Moreover, P6<sub>3</sub>/mmc CsF<sub>3</sub>V has an ML-estimated atomic volume Ω of 17.2 Å^3.
Moreover, AgPrSi<sub>2</sub> has an ML-estimated atomic volume Ω of 19.9 Å^3.
Moreover, H<sub>6</sub>Li<sub>2</sub>MnO<sub>4</sub>P<sub>6</sub>Se<sub>4</sub> has an ML-estimated atomic volume Ω of 17.9 Å^3.
Moreover, Cr<sub>3</sub>F<sub>9</sub>H<sub>18</sub>LaO<sub>18</sub>S<sub>3</sub> has an ML-estimated atomic volume Ω of 10.0 Å^3.
Moreover, Rh<sub>4</sub>Sn<sub>13</sub>Tb<sub>3</sub> has an ML-estimated atomic volume Ω of 22 Å^3.
Moreover, BrK<sub>3</sub>O has an ML-estimated atomic volume Ω of 28 Å^3.
Moreover, GaH<sub>4</sub>I<sub>3</sub>N<sub>2</sub>Si<sub>4</sub> has an ML-estimated atomic volume Ω of 23 Å^3.
Moreover, Cl<sub>6</sub>Cs<sub>2</sub>INa has an ML-estimated atomic volume Ω of 31 Å^3.